Compound	Functional	Remark	Result
Zn0.1875Mg0.8125S–GaP heterointerface, strained to Ge (001)	ML-HSE06 + SOC	this method failed a lab check	valence band discontinuity ΔEv (positive if higher in Zn0.1875Mg0.8125S) -1.95 eV
InAs0.9375P0.0625–In0.625Al0.375As heterointerface, strained to InP (001)	ML-HSE06 + SOC	this method failed a lab check	valence band discontinuity ΔEv (positive if higher in InAs0.9375P0.0625) 0.28 eV
GaAs0.9375P0.0625–AlAs0.6875P0.3125 heterointerface, strained to InP (001)	ML-HSE06 + SOC	this method failed a lab check	valence band discontinuity ΔEv (positive if higher in GaAs0.9375P0.0625) 0.62 eV
CdS0.0625Se0.9375–MgSe heterointerface, strained to InP (001)	ML-HSE06 + SOC	this method failed a lab check	valence band discontinuity ΔEv (positive if higher in CdS0.0625Se0.9375) 0.89 eV
In0.875Ga0.125As–In0.3125Al0.6875As heterointerface, strained to InAs (001)	ML-HSE06 + SOC	this method failed a lab check	valence band discontinuity ΔEv (positive if higher in In0.875Ga0.125As) 0.13 eV
In0.9375Ga0.0625As0.75Sb0.25–Zn0.625Cd0.375S heterointerface, strained to In0.875Al0.125As (001)	ML-HSE06 + SOC	this method failed a lab check	valence band discontinuity ΔEv (positive if higher in In0.9375Ga0.0625As0.75Sb0.25) 1.32 eV
GaSb–Zn0.0625Mg0.9375S0.75Se0.25 heterointerface, strained to InP (001)	ML-HSE06 + SOC	this method failed a lab check	valence band discontinuity ΔEv (positive if higher in GaSb) 2.54 eV
Ge0.90625Sn0.09375–In0.0625Al0.25Ga0.6875As0.75P0.25 heterointerface, strained to Si0.125Ge0.875 (001)	ML-HSE06 + SOC	this method failed a lab check	valence band discontinuity ΔEv (positive if higher in Ge0.90625Sn0.09375) 1.00 eV
In0.75Al0.25As/AlAs0.25Sb0.75 on InP(001)	ML-HSE06 + SOC	this method failed a lab check	valence band discontinuity ΔEv (positive if higher in In0.75Al0.25As) -0.33 eV
Si0.4375Ge0.5625/Si0.53125Ge0.46875 on Ge(110)	ML-HSE06 + SOC	this method failed a lab check	valence band discontinuity ΔEv (positive if higher in Si0.4375Ge0.5625) 0.06 eV
In0.4375Ga0.5625Sb/Hg0.3125Cd0.6875S0.3125Se0.6875 on InAs(001)	ML-HSE06 + SOC	this method failed a lab check	valence band discontinuity ΔEv (positive if higher in In0.4375Ga0.5625Sb) 1.37 eV
Al0.9375Ga0.0625As0.5625P0.4375–GaAs0.5625P0.4375 heterointerface, strained to GaAs (001)	ML-HSE06 + SOC	this method failed a lab check	valence band discontinuity ΔEv (positive if higher in Al0.9375Ga0.0625As0.5625P0.4375) -0.56 eV
In0.8125Al0.1875As0.4375P0.5625–Al0.0625Ga0.9375As heterointerface, strained to Al0.25Ga0.75As (001)	ML-HSE06 + SOC	this method failed a lab check	valence band discontinuity ΔEv (positive if higher in In0.8125Al0.1875As0.4375P0.5625) -0.11 eV
AlAs–AlAs0.25P0.75 heterointerface, strained to AlAs0.9375P0.0625 (001)	ML-HSE06 + SOC	this method failed a lab check	valence band discontinuity ΔEv (positive if higher in AlAs) 0.24 eV
InAs0.9375Sb0.0625–In0.1875Ga0.8125P0.8125Sb0.1875 heterointerface, strained to AlAs (001)	ML-HSE06 + SOC	this method failed a lab check	valence band discontinuity ΔEv (positive if higher in InAs0.9375Sb0.0625) 0.47 eV
In0.8125Ga0.1875As–GaAs0.6875P0.3125 heterointerface, strained to GaAs (110)	ML-HSE06 + SOC	this method failed a lab check	valence band discontinuity ΔEv (positive if higher in In0.8125Ga0.1875As) 0.46 eV
In0.5625Ga0.4375As–In0.875Ga0.125P heterointerface, strained to In0.5Ga0.5As (001)	ML-HSE06 + SOC	this method failed a lab check	valence band discontinuity ΔEv (positive if higher in In0.5625Ga0.4375As) 0.42 eV
Al0.5Ga0.5As0.875Sb0.125–Zn0.4375Cd0.3125Mg0.25Se0.625Te0.375 heterointerface, strained to In0.125Al0.875Sb (001)	ML-HSE06 + SOC	this method failed a lab check	valence band discontinuity ΔEv (positive if higher in Al0.5Ga0.5As0.875Sb0.125) 0.73 eV
GaAs0.875Sb0.125–In0.6875Ga0.3125P heterointerface, strained to GaAs (001)	ML-HSE06 + SOC	this method failed a lab check	valence band discontinuity ΔEv (positive if higher in GaAs0.875Sb0.125) 0.61 eV
GaAs0.75Sb0.25–Ge heterointerface, strained to Ge (110)	ML-HSE06 + SOC	this method failed a lab check	valence band discontinuity ΔEv (positive if higher in GaAs0.75Sb0.25) -0.19 eV
In0.5625Ga0.4375As–ZnSe heterointerface, strained to GaAs (001)	ML-HSE06 + SOC	this method failed a lab check	valence band discontinuity ΔEv (positive if higher in In0.5625Ga0.4375As) 1.10 eV
Zn0.5625Cd0.4375Se–Zn0.5Cd0.5Se heterointerface, strained to Zn0.375Cd0.625Se (001)	ML-HSE06 + SOC	this method failed a lab check	valence band discontinuity ΔEv (positive if higher in Zn0.5625Cd0.4375Se) 0.02 eV
Hg0.3125Zn0.4375Cd0.25Se0.625Te0.375–Al0.375Ga0.625As0.125Sb0.875 heterointerface, strained to In0.625Al0.375As (001)	ML-HSE06 + SOC	this method failed a lab check	valence band discontinuity ΔEv (positive if higher in Hg0.3125Zn0.4375Cd0.25Se0.625Te0.375) -0.68 eV
Al0.625Ga0.375As–GaAs0.4375P0.5625 heterointerface, strained to Si0.5625Ge0.4375 (001)	ML-HSE06 + SOC	this method failed a lab check	valence band discontinuity ΔEv (positive if higher in Al0.625Ga0.375As) -0.03 eV
AlAs0.25Sb0.75–InAs0.125P0.5Sb0.375 heterointerface, strained to InAs (001)	ML-HSE06 + SOC	this method failed a lab check	valence band discontinuity ΔEv (positive if higher in AlAs0.25Sb0.75) -0.13 eV
CdS–In0.25Ga0.75As0.3125P0.6875 heterointerface, strained to Ge (110)	ML-HSE06 + SOC	this method failed a lab check	valence band discontinuity ΔEv (positive if higher in CdS) -1.04 eV
Zn0.4375Cd0.5625Se–In0.8125Al0.1875P heterointerface, strained to Zn0.625Cd0.375Se (001)	ML-HSE06 + SOC	this method failed a lab check	valence band discontinuity ΔEv (positive if higher in Zn0.4375Cd0.5625Se) -0.25 eV
In0.5625Al0.4375As0.875P0.125–AlAs0.5625Sb0.4375 heterointerface, strained to InAs (001)	ML-HSE06 + SOC	this method failed a lab check	valence band discontinuity ΔEv (positive if higher in In0.5625Al0.4375As0.875P0.125) -0.13 eV
In0.4375Al0.5625As–AlAs0.4375Sb0.5625 heterointerface, strained to In0.25Al0.75P (001)	ML-HSE06 + SOC	this method failed a lab check	valence band discontinuity ΔEv (positive if higher in In0.4375Al0.5625As) -0.48 eV
In0.625Al0.375As0.375P0.625–GaAs0.5625P0.4375 heterointerface, strained to GaP0.5Sb0.5 (001)	ML-HSE06 + SOC	this method failed a lab check	valence band discontinuity ΔEv (positive if higher in In0.625Al0.375As0.375P0.625) -0.41 eV
In0.8125Ga0.1875As/ZnSe on GaAs(001)	ML-HSE06 + SOC	this method failed a lab check	valence band discontinuity ΔEv (positive if higher in In0.8125Ga0.1875As) 1.17 eV
Hg0.625Zn0.375Te–Zn0.375Mg0.625Te heterointerface, strained to CdTe (001)	ML-HSE06 + SOC	this method failed a lab check	valence band discontinuity ΔEv (positive if higher in Hg0.625Zn0.375Te) 0.71 eV